CrB<sub>2</sub>/O-terminated diamond(100) interface by ML-r²SCAN → interfacial energy per unit area (γ<sub>int</sub>) -1.7 J/m^2
Mo<sub>2</sub>N/AlGaSb<sub>2</sub>(110) interface by ML-r²SCAN → interfacial energy per unit area (γ<sub>int</sub>) 0.9 J/m^2
MgCu<sub>2</sub>/CdS(0001) interface by ML-r²SCAN → interfacial energy per unit area (γ<sub>int</sub>) -0.5 J/m^2
InBi/InP(100) interface by ML-r²SCAN → interfacial energy per unit area (γ<sub>int</sub>) 0.5 J/m^2
NbC/In<sub>2</sub>AsP(110) interface by ML-r²SCAN → interfacial energy per unit area (γ<sub>int</sub>) 0.8 J/m^2
TaGe<sub>2</sub>/SiGe(100) interface by ML-r²SCAN → interfacial energy per unit area (γ<sub>int</sub>) 1.2 J/m^2
NbN/Si(100) interface by ML-r²SCAN → interfacial energy per unit area (γ<sub>int</sub>) 0.6 J/m^2
Ti2AlC on AlGaN2(000-1) by ML-r²SCAN → interfacial energy per unit area (γ<sub>int</sub>) -2.1 J/m^2
HfPd<sub>3</sub>/4H-SiC(000-1) interface by ML-r²SCAN → interfacial energy per unit area (γ<sub>int</sub>) 1.6 J/m^2
LaZn<sub>5</sub>/In<sub>2</sub>AsP(110) interface by ML-r²SCAN → interfacial energy per unit area (γ<sub>int</sub>) 0.1 J/m^2
Yb<sub>3</sub>Si<sub>5</sub>/3C-SiC(100) interface by ML-r²SCAN → interfacial energy per unit area (γ<sub>int</sub>) 2.0 J/m^2
YAs on ZnTe(001) by ML-r²SCAN → interfacial energy per unit area (γ<sub>int</sub>) 0.2 J/m^2